Calculated results with some random noise added

| Compound | Symmetry | System | Method | Remark | Result |
|---|---|---|---|---|---|
| zinc-blende SiGe | F-43m | complex of boron in place of one germanium atom and phosphorus at a silicon site, an ordered alloy | approximate HSE06 | P_Si(+1) can rearrange into a lower defect | binding energy for B_Ge(-1) + P_Si(+1) → B_Ge–P_Si(0) 0.3 eV |
| α-quartz SiO2 | - | nearest-neighbor pair of a Mg atom occupying a Si site and Al substituting for Si | approximate HSE06 | the host may rearrange around Al_Si–Mg_Si(+1); the host may rearrange around Mg_Si(+1); a lower state of Mg_Si(+1) may be missing | binding energy of the pair in charge state +1 1.87 eV |
| corundum (Al2O3) | - | first-neighbour pair formed by the N-on-O substitution and substitutional Cl on the O site | approximate HSE06 | - | binding energy (positive if they attract) (Cl_O(+1) + N_O(0) → Cl_O–N_O(+1)) 0.42 eV |
| zinc-blende AlAs | F-43m | complex of substitutional O on the As sublattice and Si replacing an Al atom | approximate HSE06 | - | association energy for O_As(0) + Si_Al(+1) → O_As–Si_Al(+1) 0.45 eV |
| zinc-blende ZnS | - | vacancy of Zn next to a vacancy of Zn | approximate HSE06 | v_Zn–v_Zn can rearrange into a lower defect | binding energy (positive if they attract) (v_Zn(-2) + v_Zn(-1) → v_Zn–v_Zn(-3)) -0.25 eV |
| 4H-SiC | - | F_i interstitial beside silicon in place of one carbon atom | approximate HSE06 | - | binding energy (positive if they attract) (Si_C(+1) + F_i(+1) + h⁺ → Si_C–F_i(+3)) 2.68 eV |
| β-Ga2O3 | - | C_O-In_Ga pair | approximate HSE06 | - | Fermi-level-dependent binding energy at the conduction band's bottom -0.38 eV |
| bixbyite In2O3 | - | Zr on In's site next to interstitial H | approximate HSE06 | - | binding energy, neutral complex from neutral partners -0.4 eV |
| rock-salt MgO | - | substitutional Ti on the Mg site with substitutional Al on the Mg site as its nearest neighbour | approximate HSE06 | - | complex binding energy for total charge +1 0.3 eV |
| h-BN | - | first-neighbour pair formed by Si substituting for B and the Al_B substitutional defect | approximate HSE06 | - | defect-pair binding energy for Al_B(0) + Si_B(+1) → Al_B–Si_B(+1) 0.08 eV |
| wurtzite ZnO | - | substitutional lithium on the zinc sublattice paired with a missing oxygen atom | approximate HSE06 | Li_Zn probably holds its hole too weakly here | stabilization energy of the pair in Li_Zn(-1) + v_O(0) → Li_Zn–v_O(-1) -0.34 eV |
| rhombohedral LaAlO3 | - | Mg at a site normally held by Al next to a single Sr atom replacing La | approximate HSE06 | - | stabilization energy of the pair in Mg_Al(0) + Sr_La(0) → Mg_Al–Sr_La(0) -0.03 eV |
| wurtzite GaN | - | Sc in place of one Ga atom beside P substituting for N | approximate HSE06 | P_N–Sc_Ga(+6) can rearrange into a lower defect; P_N–Sc_Ga(+6) may not be converged | fixed-charge binding energy for P_N(+1) + Sc_Ga(0) + 5 h⁺ → P_N–Sc_Ga(+6) 0.47 eV |
| zinc-blende GaP | F-43m | complex of Cd substituting for Ga and a single H interstitial at nearest-neighbour separation | approximate HSE06 | - | energy lowering upon pairing, Cd_Ga(-1) + H_i(-1) → Cd_Ga–H_i(-2) -0.07 eV |
| monoclinic HfO2 | - | In on Hf's site next to interstitial Li | approximate HSE06 | - | binding energy at E_F = mid-gap 0.6 eV |
| zinc-blende GaAs | - | As in place of one Ga atom next to a Cu atom occupying a Ga site | approximate HSE06 | - | energy gain upon As_Ga(+2) + Cu_Ga(-1) → As_Ga–Cu_Ga(+1) 0.89 eV |
| α-CaF2 | - | O on F's site next to interstitial F | approximate HSE06 | the host may rearrange around O_F(+1) | binding energy of the pair in charge state 0 1.92 eV |
| hafnon, HfSiO4 | - | first-neighbour pair formed by an empty O lattice site and substitutional P on the Si site | approximate HSE06 | - | defect-pair binding energy for P_Si(+1) + v_O(+2) → P_Si–v_O(+3) -1.24 eV |
| CuAu-I ordered InGaAs2 | - | single Si atom replacing In in the first coordination shell of Be occupying one Ga site, an ordered alloy | approximate HSE06 | - | binding energy, neutral complex from neutral partners 0.48 eV |
| wurtzite AlN | - | C_N substitutional defect and the N vacancy on neighbouring sites | approximate HSE06 | - | binding energy (attraction positive) for C_N(0) + v_N(+2) → C_N–v_N(+2) 1.43 eV |
| HfZrO4 | Pc | Mg in place of one Hf atom paired with Ta replacing a Hf atom, an ordered alloy | approximate HSE06 | - | binding energy of the complex formed via Mg_Hf(-1) + Ta_Hf(+1) → Mg_Hf–Ta_Hf(0) 0.43 eV |
| bixbyite Sc2O3 | - | Mg_Sc-Zr_Sc pair | approximate HSE06 | - | binding energy associated with Mg_Sc(-1) + Zr_Sc(+1) → Mg_Sc–Zr_Sc(0) 0.34 eV |
| C | Fd-3m | vacancy left by a missing C atom paired with one N atom in place of a host C atom at nearest-neighbour distance | approximate HSE06 | - | pair binding energy (N_C(+1) + v_C(-1) → N_C–v_C(0)) 3.98 eV |
| zircon, ZrSiO4 | - | V_O vacancy next to a H_i interstitial | approximate HSE06 | - | binding energy for v_O(-1) + H_i(-1) → v_O–H_i(-2) 0.6 eV |
| beta-Si3N4 | - | phosphorus in place of one silicon atom beside a C_N substitution | approximate HSE06 | - | complex binding energy, C_N(-1) + P_Si(-1) → C_N–P_Si(-2) -0.09 eV |
| rutile GeO2 | P42/mnm | complex of N at an O site and a H_i interstitial | approximate HSE06 | N_O–H_i(+4) may not be converged | reaction energy gain for N_O(+3) + H_i(+1) → N_O–H_i(+4) -0.57 eV |
| bixbyite Y2O3 | - | V_Y defect and Ca substituting for Y side by side | approximate HSE06 | - | charge-conserving binding energy for Ca_Y(-1) + v_Y(-2) → Ca_Y–v_Y(-3) -0.23 eV |
| cuprite Cu2O | - | 1NN complex of the Na_Cu substitutional defect with a vacant Cu site | approximate HSE06 | - | binding energy (positive if they attract) (Fermi level at mid-gap) 0.28 eV |
| hexagonal La2O3 | - | F on O's site next to a vacancy of La | approximate HSE06 | F_O–v_La can rearrange into a lower defect | equilibrium binding energy at the conduction band's bottom 0.08 eV |
| rutile TiO2 | - | one Ga atom in place of a host Ti atom and Ga on the Ti sublattice on neighbouring sites | approximate HSE06 | sensitive to the host's soft mode; Ga_Ti–Ga_Ti can rearrange into a lower defect | binding energy (positive if they attract) (between neutral defects) 0.26 eV |
| zinc-blende InP | - | Zn in place of one In atom beside P replacing an In atom | approximate HSE06 | - | binding energy (positive if they attract) (P_In(0) + Zn_In(-1) → P_In–Zn_In(-1)) -0.16 eV |
| 2H-WS2 | P63/mmc | complex of a vacancy left by a missing S atom and the Cl_S substitutional defect at nearest-neighbour separation | approximate HSE06 | - | pair binding energy (Cl_S(+1) + v_S(0) → Cl_S–v_S(+1)) 0.12 eV |